| Formula | Functional | Remark | ΔE_f [eV/atom] |
|---|---|---|---|
| silicon lanthanum titanium oxide glass (Si0.7La0.24Ti0.06O1.88) | ML-r2SCAN meta-GGA | a learned potential made the glass | -3.1 |
| silicon tantalum scandium oxide glass (Si0.71Ta0.23Sc0.06O2.085) | ML-r2SCAN meta-GGA | a learned potential made the glass | -3.0 |